Machine-learning estimates, not calculations

compound & space group & case & theory & remark & result \\
\hline
wurtzite aluminium nitride & - & nearest-neighbor As(N)–Ga(Al) pair & ML-estimated hybrid DFT (HSE06) & - & E_bind for Fermi level in the middle of the gap (energy released on pairing) 0.14 eV \\
monoclinic HfO2 & P21/c & Ta on Hf's site next to Ti on Hf's site & estimated hybrid DFT (HSE06) & - & E_bind for Ta(Hf)• + Ti(Hf)• → (Ta(Hf)–Ti(Hf))•• (energy released on pairing) -0.12 eV \\
beta-gallium sesquioxide & C2/m, no. 12 & nearest-neighbor Ba(Ga)–Sn(Ga) pair & ML-estimated hybrid DFT (HSE06) & - & E_bind for Ba(Ga)′ + Sn(Ga)• → (Ba(Ga)–Sn(Ga))× (energy released on pairing) 0.38 eV \\
4H-carborundum & P63mc, no. 186 & nearest-neighbor Fe(C)–I(Si) pair & ML-estimated hybrid DFT (HSE06) & shallow levels aren't counted & (0/-) thermodynamic transition level above the valence band edge 2.42 eV \\
α-quartz silicon(IV) oxide & - & nearest-neighbor Al(Si)–N(O) pair & ML-hybrid DFT (HSE06) & - & E_bind for Al(Si)• + N(O)• + h⁺ → (Al(Si)–N(O))••• (energy released on pairing) 3.19 eV \\
diamond cubic Si & Fd-3m & Se on Si's site next to interstitial Na & surrogate hybrid DFT (HSE06) & - & E_bind for Se(Si)× + Na(i)• + e⁻ → (Se(Si)–Na(i))× (energy released on pairing) 0.57 eV \\
zinc-blende gallium monoarsenide & F-43m, no. 216 & nearest-neighbor W(Ga)–Mn(i) pair & estimated hybrid DFT (HSE06) & - & E_bind for W(Ga)• + Mn(i)• → (W(Ga)–Mn(i))•• (energy released on pairing) 0.26 eV \\
ZrO2 & P42/nmc & Sn migration by the vacancy mechanism, tetragonal, on Zr's site, paired with a vacancy of Zr, charge -4 & ML-predicted DFT (r2SCAN) & - & migration barrier 2.99 eV \\
HfZrO4 & Pc & Ta on Zr's site next to interstitial Fe, an ordered alloy & ML-estimated hybrid DFT (HSE06) & shallow levels aren't counted & (5+/4+) thermodynamic transition level above the valence band edge 0.93 eV \\
rutile titanium(IV) oxide & - & oxygen-vacancy-assisted migration of oxygen-site selenium, doubly positive & ML-predicted DFT (r2SCAN) & - & migration barrier 2.07 eV \\
beta-trisilicon tetranitride & P63/m, no. 176 & nearest-neighbor Ti(Si)–Be(i) pair & estimated hybrid DFT (HSE06) & shallow levels aren't counted & (+/0) thermodynamic transition level above the valence band edge 3.39 eV \\
alpha-aluminum(III) oxide & R-3c, no. 167 & nearest-neighbor Zr(Al)–Cu(i) pair & estimated hybrid DFT (HSE06) & shallow levels aren't counted & (+/0) thermodynamic transition level below the conduction band edge 1.89 eV \\
zinc-blende ZnTe & - & zinc-vacancy-assisted migration of zinc-site magnesium, doubly negative & ML-predicted DFT (r2SCAN) & - & migration barrier 1.29 eV \\
hexagonal boron nitride & - & nearest-neighbor F(N)–Sn(B) pair & surrogate hybrid DFT (HSE06) & shallow levels aren't counted & (-/2-) thermodynamic transition level above the valence band edge 5.44 eV \\
c-diindium trioxide & - & nearest-neighbor S(O)–V(O) pair & surrogate hybrid DFT (HSE06) & - & E_bind for neutral defects (energy released on pairing) 0.46 eV \\
wurtzite gallium mononitride & P63mc, no. 186 & nearest-neighbor B(Ga)–Hf(Ga) pair & ML-estimated hybrid DFT (HSE06) & - & E_bind for Fermi level at the valence band maximum (energy released on pairing) 0.11 eV \\
wurtzite zinc monoxide & - & oxygen-vacancy-assisted migration of oxygen-site iodine, triply positive & ML-hybrid DFT (HSE06) & - & migration barrier 2.03 eV \\
hexagonal germanium(IV) oxide & - & nearest-neighbor H(i)–Li(i) pair & surrogate hybrid DFT (HSE06) & - & E_bind for Fermi level in the middle of the gap (energy released on pairing) -0.64 eV \\